Estimated by a model fitted to DFT

ML-r2SCAN+rVV10 run on tetragonal molybdenum dioxide (100) grown on nickel carbide (11-23) finished: work of separation = 1.86 J/m²
ML-r2SCAN+rVV10 run on Pm-3m RuAl(110) on R-3 Ba2BiSbO6(11-20) (remark: this method failed a lab check: work of separation) finished: work of separation = 2.38 J/m²
ML-r2SCAN+rVV10 run on trivanadium silicide (100) grown on vanadium nitride (100) finished: work of separation = 3 J/m²
ML-r2SCAN+rVV10 run on TiAl(101) on Ta-ended Ta2N(0001) (ε-Fe2N structure) (remark: this method has passed no lab check, and failed one on pairs that react) finished: work of separation = 4.79 J/m²
ML-r2SCAN+rVV10 run on aluminum arsenide (110) grown on cubic lead titanate (100) finished: work of separation = 1.22 J/m²
ML-r2SCAN+rVV10 run on CaCd2As2 (0001) grown on indium arsenide (111)A finished: work of separation = 0.7 J/m²
ML-r2SCAN+rVV10 run on Pm-3n W(110) on P-6m2 WC(10-10) finished: work of separation = 5.56 J/m²
ML-r2SCAN+rVV10 run on Ti3AlC (100) grown on Ca2ZnN2 (001) (remark: this method failed a lab check: work of separation) finished: work of separation = 2.04 J/m²